Estimates, from a fitted model

ML-estimated tensile modulus [GPa]:
Fe2Ir3 is 376
Co16Fe6Sb7 is 156
Ca3La6Gd2O15 is 147
Ir0.95Co0.05 is 517
Al2.18Pt1.82 is 209
TiNbCS is 302
B2Mn2N is 339
GeSi7Zr8 is 238
B2IrMn2 is 279
CoHfO is 275
OPr2Sn is 90
As4Pr2Ti3 is 147
Br6Sr is 13.5
Ti0.36Ta0.43V0.21C0.8Te0.2 is 258
TiZrMoC3 is 442
ErNb2Si2 is 227